Compound & Space group & Functional & Remark & Maximum zone-center phonon frequency (no LO-TO splitting) [1/cm] \\
\hline
Zn3Sn & Pm-3n & ML-r2SCAN & without LO-TO splitting & 191 \\
CsU3Ag2F12 & C2/c & ML-r2SCAN+U & without LO-TO splitting & 436 \\